These calculated values have been blurred a little, so none is exact.

Evaluating the lowest energy found at a separation of 4.31 Å relative to the nearest-neighbor pair (charge state -1) for F_O-Mg_Zr in monoclinic ZrO2 (#14) with approximate r2SCAN gives about 0.6 eV.
Going by approximate r2SCAN, the E_mig for 3D diffusion for Cl migration by the interstitial mechanism in AlN (P63mc, wurtzite, charge +1) should be about 1.16 eV.
We consider interstitial O at the Si0.75Ge0.25/Si(110) interface (1.19×10¹⁴ per cm²) (remark: the alloy is an ordered stand-in), for which the approximate HSE06 interstitial energy in the silicon interior with respect to the main interface site is about 0.1 eV.
The approximate r²SCAN (VASP, relaxed) change in electron Schottky barrier height for sample 2 of the contact of amorphous Ti0.33Si0.67 on silicon with Si replaced by Ga at plane 3, site 4 (4 Si neighbours) is about 0.63 eV.
Our approximate r2SCAN estimate of the transition level ε(2+/0) measured from the VBM for N_O-N_O in rutile GeO2 (#136) is about -0.09 eV.
For a system consisting of S in place of Ge or Si at the interface of Ge on Si0.25Ge0.75(001) (1.59×10¹⁴ per cm²) (remark: the alloy is an ordered stand-in), the approximate HSE06 energy of segregation to the interface from within Si0.25Ge0.75 is about -0.05 eV.
Property: metastable transition level ε(0/-) measured down from the CBM; system: C_O-Sr_Hf in monoclinic HfO2 (#14); approximate HSE06 value: 2.77 eV.
Approximate HSE06 predicts the change in the band discontinuities (GaAs minus germanium) for the GaAs/Ge(110) heterojunction with Sn replacing an interfacial Ge atom (1.46×10¹⁴ per cm²) to be 0.00 eV.
Within approximate r²SCAN+rVV10 with HSE06 band edges, the electron barrier from BiTaO4 into Zr3GeO8 for a Zr3GeO8(101)/BiTaO4(010) heterostructure comes to about 1.1 eV.
